Estimates for ideal, clean interfaces

| compound | functional | remark | work per unit area to separate the interface into two free surfaces [J m-2] |
|---|---|---|---|
| Pd3Sn(110) [Pm-3m] on top of LaSn3(100) [Pm-3m] | ML-r²SCAN+rVV10 | - | 2.85 |
| Cmcm YGe(010) on P63/mmc Cd(10-10) | ML-r²SCAN+rVV10 | - | 1.57 |
| Ca2SiO4(100) [Pnma] on top of Cu2ZnGeS4(001) [I-42m] | ML-r²SCAN+rVV10 | - | 0.72 |
| CuAu(110) [P4/mmm] on top of HfGe2(010) [Cmcm] | ML-r²SCAN+rVV10 | - | 2.76 |
| HfC(100) [Fm-3m] on top of ScTaO4(110) [P2/c] | ML-r²SCAN+rVV10 | this method failed a lab check: work of separation | 1.41 |
| Pm-3m TbZn(110) on P4/mbm Mo3B2(201) | ML-r²SCAN+rVV10 | - | 3.57 |
| Tm(10-11) [P63/mmc] on top of MoTe2(0001) [P63/mmc] | ML-r²SCAN+rVV10 | this method failed a lab check: work of separation | 1.83 |
| P4mm BaTiO3(110) on I-42d CdSiAs2(101) | ML-r²SCAN+rVV10 | - | 0.62 |